Predictions of a model fitted to DFT for materials that may not exist (not simulated directly):

| formula | symmetry | system | theory | remark | result |
|---|---|---|---|---|---|
| Mn in the Al matrix (T = 750 K) | - | - | ML-r²SCAN | - | Gibbs free energy of grain boundary segregation -0.09 eV |
| AgBiO2 | No. 166 | - | ML-r2SCAN+rVV10 | - | average electron effective mass 0.44 m_e |
| Al2Zr6N7(10-10) surface | No. 194 | - | ML-r²SCAN | - | work function Φ 3.04 eV |
| Sc4Rh3Sn | No. 123 | - | ML-PBEsol | - | bulk modulus B0 125 GPa |
| CaSn0.75Zr0.25O3/CaZrO3 heterojunction (substrate: KTaO3(001)) | - | - | an ML model of a dielectric-dependent hybrid + SOC | this method failed a lab check | valence band lineup (CaZr0.25Sn0.75O3 measured from CaZrO3) -0.27 eV |
| InVO4 (indium orthovanadate) | No. 88 | neutral vacancy on the vanadium sublattice, under vanadium-rich conditions | ML-r²SCAN | - | formation energy E_f 12.83 eV |
| TiWTe4(010) surface | No. 31 | - | ML-r2SCAN+rVV10 | - | work function Φ 4.83 eV |
| Y2Co2Zn | No. 71 | - | ML-r²SCAN | - | G 32.2 GPa |
| Na2LiRuF6 | No. 139 | - | ML-r²SCAN | - | hole effective mass mh* 12.6 m_e |
| Cs3Na3As2Se4S4(110) surface | No. 2 | - | ML-r2SCAN+rVV10 | - | ionization potential 4.64 eV |
| Ta2Be21CuSi15Ni28 | No. 166 | - | ML-r²SCAN | - | predicted bandgap 0.00 eV |
| Ta3Co2Zn3 | P2/m | - | ML-r²SCAN | - | bulk modulus B0 160 GPa |
| Al0.375In0.625P/AlAs heterojunction (substrate: In0.75Al0.25As(001)) | - | - | ML-HSE06 + SOC | this method failed a lab check | valence band lineup (In0.625Al0.375P measured from AlAs) -0.13 eV |
| In0.1875Al0.0625Ga0.75As/Al0.3125Ga0.6875As0.0625P0.9375 on GaAs(001) | - | - | ML-HSE06 + SOC | this method failed a lab check | conduction band lineup (Al0.3125Ga0.6875As0.0625P0.9375 measured from In0.1875Al0.0625Ga0.75As) 0.12 eV |
| InGa3S5 | No. 5 | - | ML-r2SCAN+rVV10 | - | predicted bandgap 2.43 eV |
| amorphous SiO0.743N0.838 | - | - | ML-r2SCAN with HSE06's shift | a learned potential made the glass; this method failed a lab check | predicted optical gap E_opt from Tauc extrapolation 5.05 eV |